{"compound": "Ta0.8B0.2O2.3/Si insulator-semiconductor interface", "method": "ML-r2SCAN with hybrid band edges", "remark": "a learned potential made the glass; this method failed a lab check", "electron barrier [eV]": 0.66}
{"compound": "amorphous Cu70Mg24Al6 oxide", "method": "ML-r2SCAN+rVV10", "remark": "a learned potential made the glass", "density [g/cm³]": 4.80}
{"compound": "HfO2–Ca3Zn interface", "method": "ML-r2SCAN", "remark": "a learned potential made the glass; this method failed a lab check", "effective work function [eV]": 3.23}
{"compound": "amorphous Al77Bi17B6 oxynitride with 39% N", "method": "ML-r2SCAN+rVV10", "remark": "a learned potential made the glass", "formation energy [eV/atom]": -2.15}
{"compound": "Au2O11Y6", "space_group": "P42_12", "method": "ML-r2SCANh", "electronic permittivity": 4.53}
{"compound": "AlNiRhZn", "space_group": "F-43m", "system": "(111) facet", "method": "ML-RPBE", "adsorption energy of OH by RPBE [eV]": -0.52}
{"compound": "amorphous Ge14As53S33", "method": "an ML model of a learned potential", "density [g/cm³]": 3.69}
{"compound": "Br2ClSc", "space_group": "I4/m", "system": "(130) facet", "method": "ML-r2SCAN", "surface energy [J/m2]": 0.10}